* ScCu/Si(110) Schottky contact, with S segregation: ML-r2SCAN with HSE06 band edges (remark: this method failed a lab check) electron barrier 0.31 eV
* Zr (P63/mmc), dilute Sr solute: ML-r2SCAN heat of solution from its element 1.94 eV
* SiMgOxNy glass (Si:Mg = 89:11, O:N = 71:29): an ML model of a learned potential density 2.56 g/cm³
* GaAs₁₋ₓSbₓ (x = 0.4375)–In₀.₁₈₇₅Al₀.₃₇₅Ga₀.₄₃₇₅P heterointerface grown on Ge(110): ML-HSE06 with spin–orbit coupling (remark: this method failed a lab check) electron barrier from the first layer into the second 0.15 eV
* monoclinic K₂CrF₈ (C2/m): ML-HSE06 predicted band gap 2.38 eV
* rhombohedral HgCdTeSe (R3m), substitutional Sm on the Hg site (Sm_Hg): ML-HSE06 (remark: further charges may be stable; 4f levels left out) transition level above valence band (+1/0) 0.37 eV
* rhombohedral Bi₂ZnCoO₆ (R3): ML-r2SCAN+U (remark: without LO-TO splitting) highest zone-center phonon frequency 602 cm-1
* triclinic GaAl₇V₂₄O₇₂ (P1̄): ML-r2SCAN formation energy -2.65 eV/atom
* tetragonal Y₁₂Cr₁₃Ni₃₉Ag₂B₆ (I4̄): ML-r2SCAN formation energy -0.26 eV/atom
* Fe(NO4)F (C2/c): ML-HSE06 predicted band gap 1.84 eV
* trigonal MgTa₂O₆ (magnesium tantalate) (P321): ML-r2SCAN bulk modulus 206 GPa
* In0.4375Ga0.5625As/In0.5Al0.5P on InAs(001): ML-HSE06 with spin–orbit coupling (remark: this method failed a lab check) hole barrier from the first layer into the second 0.49 eV
* WIr₃/AlN(0001) Schottky contact: ML-r2SCAN with HSE06 band edges (remark: this method failed a lab check) electron barrier 3.35 eV
* amorphous Zr47Ni35Nb18 oxide: ML-r2SCAN+rVV10 (remark: a learned potential made the glass) density 5.42 g/cm³
* (0 1 0)-oriented orthorhombic LiAu₂Tl surface (Cmcm): ML-r2SCAN work function 3.72 eV
* Ta(110)/In₂O₃(011̄2) (corundum type): ML-r2SCAN+rVV10 (remark: this method failed a lab check) work of separation 3.61 J/m²
* RhRe on amorphous HfO2: ML-r2SCAN (remark: a learned potential made the glass; this method failed a lab check) effective work function 4.42 eV
* trigonal CrSi₁₈SeS₃₆ (P3̄m1): ML-r2SCAN+rVV10 hole mass 9.3 m_e
* trigonal Ra₅Pt₂O₉ (P321), Ra-on-Pt antisite (Ra_Pt): ML-r2SCAN with HSE06 band edges (remark: further charges may be stable) transition level above valence band (0/-1) 0.64 eV
* HfGe5 (F-43m), (111) surface: ML-r2SCAN adsorption energy of H2O by r2SCAN -0.82 eV
* (101̄0)-oriented hexagonal Lu₃ZrN₄ surface (P6₃/mmc): ML-r2SCAN work function 2.79 eV
* orthorhombic GaSi₅In₂ (Cmm2): ML-r2SCAN bulk modulus 71 GPa
* MoAl₅/ZnTe(001) Schottky contact: ML-r2SCAN interface energy 1.14 J/m²
* orthorhombic InGa₂As₃ (Cmc2₁): ML-r2SCAN hole mass 0.44 m_e